Surrogate-model predictions

Compound & Symmetry & System & Functional & Result \\
\hline
CuAu-I ordered InGaAs2 & P-4m2 & Li on In's site next to interstitial N, an ordered alloy & ML-predicted HSE06 & binding energy (positive if they attract) (Fermi level at mid-gap) 1.3 eV \\
2H-MoS2 & - & Se substituting for S with Fe occupying one Mo site as its nearest neighbour & ML-HSE06 & charge-conserving binding energy for Fe_Mo(0) + Se_S(0) → Fe_Mo–Se_S(0) -0.05 eV \\
HfO2 & Pca21 & 1NN complex of Cu on the Hf sublattice with Ti on the Hf sublattice & ML-HSE06 & binding energy (positive if they attract) (Fermi level at the conduction band's bottom) -0.66 eV \\
cubic BN & - & extra O atom between lattice sites directly beside an extra Cl atom between lattice sites & estimated HSE06 & binding energy for Cl_i(-1) + O_i(0) → Cl_i–O_i(-1) 2.64 eV \\
Hf0.5Zr0.5O2 in hafnia's polar orthorhombic form, with Hf and Zr in alternate (001) planes & - & nearest-neighbour pair of the Zr vacancy and substitutional Na on the Hf site & ML-estimated HSE06 & binding energy of the pair in charge state 0 1.46 eV \\
C & Fd-3m & complex of S replacing a C atom and a Li_i interstitial & ML-estimated HSE06 & binding energy (positive if they attract) (S_C(0) + Li_i(-1) → S_C–Li_i(-1)) 3.15 eV \\
wurtzite AlN & - & Na_Al-Ta_Al complex & ML-HSE06 & binding energy of the pair in charge state +2 0.62 eV \\
A-La2O3 & - & single Cu interstitial with an interstitial O atom as its nearest neighbour & estimated HSE06 & energy released by the reaction Cu_i(+2) + O_i(-2) → Cu_i–O_i(0) 1 eV \\
wurtzite ZnO & P63mc & 1NN complex of the Mn_Zn substitutional defect with Ag occupying one Zn site & estimated HSE06 & complex binding energy with E_F at the conduction band's bottom 0.14 eV \\
zinc-blende InP & - & Al_In-Ga_P pair & ML-HSE06 & reaction energy gain for Al_In(0) + Ga_P(0) → Al_In–Ga_P(0) 0.22 eV \\
zinc-blende GaSb & F-43m & complex of Mo replacing a Ga atom and a K atom at an interstitial site & ML-estimated HSE06 & binding energy of the complex formed via Mo_Ga(+1) + K_i(+1) → Mo_Ga–K_i(+2) -0.06 eV \\
zinc-blende BAs & - & Ba_B-N_As pair & surrogate HSE06 & reaction energy gain for Ba_B(0) + N_As(0) → Ba_B–N_As(0) 1.91 eV \\